These calculated values have been blurred a little, so none is exact

[approximate HSE06] alpha-Al2O3, Zr(Al)–Ge(Al): binding energy (positive if they attract) (Ge_Al(-1) + Zr_Al(-1) → Ge_Al–Zr_Al(-2)) = 1.64 eV
[approximate HSE06] monoclinic ZrO2, Si(Zr)–N(O) (remark: the host may rearrange around N_O(+3)): binding energy (positive if they attract) (N_O(+3) + Si_Zr(0) → N_O–Si_Zr(+3)) = 3.03 eV
[approximate HSE06] 4H-SiC, Sc(Si)–B(Si): binding energy (positive if they attract) (between neutral defects) = 0.91 eV
[approximate HSE06] α-quartz SiO2, Hf(Si)–C(O) (remark: C_O–Hf_Si(+3) has rearranged away from the named sites; C_O–Hf_Si(+3) may not be converged; C_O–Hf_Si(+2) may not be converged; the host may rearrange around C_O–Hf_Si(+2); the host may rearrange around C_O–Hf_Si(+3)): transition level above valence band (+3/+2) = 0.63 eV
[approximate HSE06] zircon-type HfSiO4, N(O)–B(Si): binding energy (positive if they attract) (B_Si(-1) + N_O(-1) → B_Si–N_O(-2)) = -0.5 eV
[approximate HSE06] ZB GaAs, Ga(As)–Be(Ga): binding energy (positive if they attract) (Be_Ga(-1) + Ga_As(+1) → Be_Ga–Ga_As(0)) = 0.45 eV
[approximate HSE06] beta-Ga2O3 [No. 12], H(i)–Cl(O): binding energy (positive if they attract) (Fermi level at the host's own trapped hole's level) = -0.13 eV
[approximate HSE06] bixbyite Sc2O3 [No. 206], N(i) diffusion, -3 charge state (remark: In r2SCAN a form with the displaced host atom further from the guest, or the host further rearranged, lies up to 0.3 eV below the lowest compact form): migration barrier (in all three dimensions) = 2.44 eV
[approximate HSE06] monoclinic HfO2 [P21/c], N on O's site next to Nb on Hf's site: transition level above valence band (+3/0) = 1.22 eV
[approximate r2SCAN] rocksalt ZrN [No. 225], diffusion of the Ni(Zr)-V(Zr) complex: migration barrier (in all three dimensions) = 2.73 eV
[approximate HSE06] alpha-quartz GeO2 [P3121], Hf on Ge's site next to a vacancy of Ge (remark: v_Ge can rearrange into a lower defect): binding energy (positive if they attract) (Fermi level at mid-gap) = 2.18 eV
[approximate HSE06] diamond-cubic Ge [No. 227], V(Ge)–Si(Ge): binding energy (positive if they attract) (Si_Ge(0) + v_Ge(-1) → Si_Ge–v_Ge(-1)) = -0.17 eV
[approximate HSE06] cuprite (Cu2O), Zn(Cu)–Zn(Cu): binding energy (positive if they attract) (Zn_Cu(+1) + Zn_Cu(+1) → Zn_Cu–Zn_Cu(+2)) = -0.32 eV
[approximate HSE06] HfZrO4 [No. 7], W(Hf)–La(Hf), chemically ordered alloy (remark: some electrons of La_Hf–W_Hf(-4) may be the host's own; some electrons of W_Hf(-3) may be the host's own): binding energy (positive if they attract) (La_Hf(-1) + W_Hf(-3) → La_Hf–W_Hf(-4)) = 0.18 eV
[approximate HSE06] 2H-AlN, Ti(Al)–C(N): binding energy (positive if they attract) (C_N(-1) + Ti_Al(0) → C_N–Ti_Al(-1)) = 0.07 eV
[approximate HSE06] InGaZnO4 [No. 10], V(In)–Sn(In), chemically ordered alloy (remark: the host may rearrange around Sn_In–v_In(+1); the host may rearrange around v_In(0)): binding energy (positive if they attract) (Sn_In(+1) + v_In(0) → Sn_In–v_In(+1)) = -0.01 eV
[approximate HSE06] α-BeO, Li(Be)–B(Be) (remark: some electrons of B_Be–Li_Be(-4) may be the host's own; B_Be–Li_Be(-4) may not be converged): transition level above valence band (-2/-4) = 9.46 eV
[approximate HSE06] zincblende SiGe, O(i)–V(Ge), chemically ordered alloy (remark: v_Ge–O_i can rearrange into a lower defect; v_Ge(0) can rearrange into a lower defect): binding energy (positive if they attract) (between neutral defects) = 2.59 eV
[approximate HSE06] MgO [Fm-3m], Li on Mg's site next to Na on Mg's site: transition level above valence band (0/-1) = 0.88 eV
[approximate HSE06] diamond cubic Si, Se(Si)–Al(Si): binding energy (positive if they attract) (Al_Si(-1) + Se_Si(+1) → Al_Si–Se_Si(0)) = 1.19 eV
[approximate HSE06] wurtzite ZnO, In(Zn)–Ga(Zn): binding energy (positive if they attract) (between neutral defects) = -0.74 eV
[approximate HSE06] alpha-GaN, N(i)–Sn(Ga): binding energy (positive if they attract) (Sn_Ga(+1) + N_i(-1) → Sn_Ga–N_i(0)) = -0.03 eV
[approximate r2SCAN] anatase TiO2 [No. 141], Ag(i) diffusion, +2 charge state, unpaired electrons: 1: migration barrier (in all three dimensions) = 0.67 eV
[approximate HSE06] 2H-MoS2, Ti(Mo)–C(S): transition level above valence band (-1/-2) = 0.75 eV
[approximate HSE06] cubic Y2O3 [Ia-3], Ca on Y's site next to a vacancy of Y (remark: Ca_Y–v_Y(-4) may not be converged): binding energy (positive if they attract) (Fermi level at mid-gap) = -1 eV
[approximate HSE06] β-Si3N4, Ge(Si)–C(N): transition level above valence band (+1/0) = 1.65 eV
[approximate HSE06] zincblende GaP [No. 216], S(i) diffusion, neutral: migration barrier (in all three dimensions) = 0.75 eV
[approximate r2SCAN] Ta [Im-3m], Mo migration by the vacancy mechanism, bcc, on Ta's site, paired with a vacancy of Ta: migration barrier (in all three dimensions) = 1.29 eV
[approximate HSE06] zinc-blende ZnSe [F-43m], Cl on Se's site next to a vacancy of Zn (remark: the host may rearrange around Cl_Se–v_Zn(+1)): transition level above valence band (+1/-1) = 0.37 eV
[approximate HSE06] hexagonal La2O3 [No. 164], Cu(i) diffusion, +2 charge state, unpaired electrons: 1 (remark: The lowest form's or the saddle's largest moves, in the smaller cell and then in HSE06, add up to over 0.8 Å, so HSE06's value is less sure): migration barrier (within the (0 0 1) plane) = 0.29 eV